- Rh solute in Al at 400 K: ML-r²SCAN free energy of grain boundary segregation -0.52 eV
- Ca3 O7 Ru2 in I4/mmm, (112)-oriented surface: ML-r²SCAN work function Φ 3.85 eV
- C9H7AgN2 in P21, S on N's site: ML-DD-RSH-CAM (remark: further charges may be stable) trap level Et − Ev (0/+) 2.65 eV
- Ca2 Cu2 Pt1 Se4 Te6 Y4 in P1: ML-r2SCAN+rVV10, averaged at 300 K avg. mh* 0.60 m_0